## MgNd$_4$Se$_7$ (Pmm2, no. 25)
ML-r²SCAN results
effective mass of electrons: 0.4 m_0

## In$_3$PuAc$_2$Se$_4$S$_8$ (P4/nbm, no. 125)
ML-r2SCAN+rVV10 results
effective mass of electrons: 12 m_0

## Ni$_3$K$_2$Cs$_4$F$_{12}$ (R3, no. 146)
ML-r2SCAN+U results
effective mass of electrons: 21 m_0

## O$_3$H$_3$CuN$_2$ (P2$_1$/c, no. 14)
ML-r2SCAN+rVV10 results
effective mass of electrons: 7 m_0

## Mn$_2$Be$_4$H$_8$C$_4$N$_2$O$_{11}$ (P$\bar{1}$, no. 2)
ML-r2SCAN+U results
effective mass of electrons: 10 m_0

## C$_6$H$_{13}$N$_3$O$_2$S (P$\bar{1}$, no. 2)
ML-r2SCAN+rVV10 results
effective mass of electrons: 6 m_0

## AgCa$_2$SbTe$_4$ (Fmm2, no. 42)
ML-r²SCAN results
effective mass of electrons: 0.20 m_0

## Cs2NaBAs2 (C2/m)
ML-r2SCAN+rVV10 results
effective mass of electrons: 0.8 m_0

## Tl3La3PuSe8 (R-3m)
ML-r2SCAN+rVV10 results
effective mass of electrons: 10 m_0

## La2CrAmO6 (Fm-3m)
ML-r2SCAN+U results
effective mass of electrons: 5 m_0

## Sn$_2$AgAsSe$_6$ (C2/c, no. 15)
ML-r2SCAN+rVV10 results
effective mass of electrons: 0.4 m_0

## BaSrSnSb2 (R3m)
ML-r2SCAN+rVV10 results
effective mass of electrons: 0.3 m_0

## Mo$_3$Hg$_3$Cd$_{12}$V$_2$O$_{29}$ (P$\bar{1}$, no. 2)
ML-r²SCAN results
effective mass of electrons: 0.8 m_0

## U$_2$BaO$_6$ (P$\bar{3}$1m, no. 162)
ML-HSE results
effective mass of electrons: 9 m_0

## Y$_2$IBrF$_4$ (Cm, no. 8)
ML-r2SCAN+rVV10 results
effective mass of electrons: 1.8 m_0

## C$_{26}$H$_{34}$O$_4$ (P$\bar{1}$, no. 2)
ML-r2SCAN+rVV10 results
effective mass of electrons: 7 m_0